{"formula": "Ni(111) in contact with Ta-terminated Ta2N(0001)", "xc": "ML-r²SCAN+rVV10", "remark": "this method failed a lab check", "work of separation [J/m²]": 5.75}
{"formula": "In(101) in contact with LiGaO2(010)", "xc": "ML-r²SCAN+rVV10", "remark": "this method failed a lab check", "work of separation [J/m²]": 0.90}
{"formula": "Ag(111) in contact with BeO(10−10)", "xc": "ML-r²SCAN+rVV10", "remark": "this method failed a lab check", "work of separation [J/m²]": 0.55}
{"formula": "Al(111) in contact with TaC(001)", "xc": "ML-r²SCAN+rVV10", "remark": "this method failed a lab check", "work of separation [J/m²]": 1.77}
{"formula": "Ru(0001) in contact with La2SiO5(100)", "xc": "ML-r²SCAN+rVV10", "remark": "this method failed a lab check", "work of separation [J/m²]": 1.17}
{"formula": "Rh(111) in contact with Mo2C(101)", "xc": "ML-r²SCAN+rVV10", "remark": "this method failed a lab check", "work of separation [J/m²]": 4.47}
{"formula": "Li(110) on PtCoO2(01−12) (delafossite structure)", "xc": "ML-r²SCAN+rVV10", "remark": "this method failed a lab check", "work of separation [J/m²]": 2.94}
{"formula": "Ni(001) in contact with TaN-terminated Ta2N(−12−11)", "xc": "ML-r²SCAN+rVV10", "remark": "this method failed a lab check", "work of separation [J/m²]": 4.57}
{"formula": "Ni(111) in contact with SnO2(100)", "xc": "ML-r²SCAN+rVV10", "remark": "this method failed a lab check", "work of separation [J/m²]": 1.83}
{"formula": "Au(001) in contact with SnO2(100)", "xc": "ML-r²SCAN+rVV10", "remark": "this method failed a lab check", "work of separation [J/m²]": 0.79}
{"formula": "Sc(0001) on MgWO4(010) (wolframite structure)", "xc": "ML-r²SCAN+rVV10", "remark": "this method failed a lab check", "work of separation [J/m²]": 2.40}
{"formula": "V(110) in contact with quartz-type SiO2(0001)", "xc": "ML-r²SCAN+rVV10", "remark": "this method failed a lab check", "work of separation [J/m²]": 0.34}
{"formula": "Al3Sc(111) in contact with Ca-terminated CaSnO3(010)", "xc": "ML-r²SCAN+rVV10", "remark": "this method failed a lab check", "work of separation [J/m²]": 1.14}
{"formula": "Al(111) in contact with SrVO3(110)", "xc": "ML-r²SCAN+rVV10", "remark": "this method failed a lab check", "work of separation [J/m²]": 1.30}
{"formula": "Al(111) on TaN-ended Ta2N(10−11) (ε-Fe2N structure)", "xc": "ML-r²SCAN+rVV10", "remark": "this method failed a lab check", "work of separation [J/m²]": 2.37}
{"formula": "Bi(0001) in contact with Li3PO4(110)", "xc": "ML-r²SCAN+rVV10", "remark": "this method failed a lab check", "work of separation [J/m²]": 0.21}
{"formula": "Fe(110) in contact with ZnF2(100)", "xc": "ML-r²SCAN+rVV10", "remark": "this method failed a lab check", "work of separation [J/m²]": 1.27}
{"formula": "TiAl(101) in contact with BaSO4(001)", "xc": "ML-r²SCAN+rVV10", "remark": "this method failed a lab check", "work of separation [J/m²]": 0.58}
{"formula": "W(110) on BaF2(111) (fluorite structure)", "xc": "ML-r²SCAN+rVV10", "remark": "this method failed a lab check", "work of separation [J/m²]": 0.69}
{"formula": "Ta(110) on Ti-ended Ti2AlN(0001) (211 MAX structure)", "xc": "ML-r²SCAN+rVV10", "remark": "this method failed a lab check", "work of separation [J/m²]": 5.19}
{"formula": "Cr(110) in contact with Mg2SiO4(100)", "xc": "ML-r²SCAN+rVV10", "remark": "this method failed a lab check", "work of separation [J/m²]": 1.17}
{"formula": "Ga(010) in contact with Li3PO4(110)", "xc": "ML-r²SCAN+rVV10", "remark": "this method failed a lab check", "work of separation [J/m²]": 0.31}
{"formula": "Cu(001) in contact with Hf-terminated SrHfO3(010)", "xc": "ML-r²SCAN+rVV10", "remark": "this method failed a lab check", "work of separation [J/m²]": 1.29}
{"formula": "Bi(0001) in contact with BeO(10−10)", "xc": "ML-r²SCAN+rVV10", "remark": "this method failed a lab check", "work of separation [J/m²]": 0.26}
{"formula": "TiAl(101) in contact with YTaO4(010)", "xc": "ML-r²SCAN+rVV10", "remark": "this method failed a lab check", "work of separation [J/m²]": 1.22}
{"formula": "Bi(0001) in contact with CaMoO4(001)", "xc": "ML-r²SCAN+rVV10", "remark": "this method failed a lab check", "work of separation [J/m²]": 0.28}
{"formula": "AgMg(110) in contact with BeAl2O4(101)", "xc": "ML-r²SCAN+rVV10", "remark": "this method failed a lab check", "work of separation [J/m²]": 1.34}
{"formula": "RuAl(110) in contact with CaMoO4(112)", "xc": "ML-r²SCAN+rVV10", "remark": "this method failed a lab check", "work of separation [J/m²]": 0.93}
{"formula": "CuAu(101) in contact with AlN(10−10)", "xc": "ML-r²SCAN+rVV10", "remark": "this method failed a lab check", "work of separation [J/m²]": 1.92}
{"formula": "Fe(110) in contact with ZrC(001)", "xc": "ML-r²SCAN+rVV10", "remark": "this method failed a lab check", "work of separation [J/m²]": 3.12}
{"formula": "Zr(0001) on TiO2-ended BaTiO3(001) (cubic perovskite structure)", "xc": "ML-r²SCAN+rVV10", "remark": "this method failed a lab check", "work of separation [J/m²]": 3.32}
{"formula": "Fe(110) in contact with W2C(111)", "xc": "ML-r²SCAN+rVV10", "remark": "this method failed a lab check", "work of separation [J/m²]": 4.03}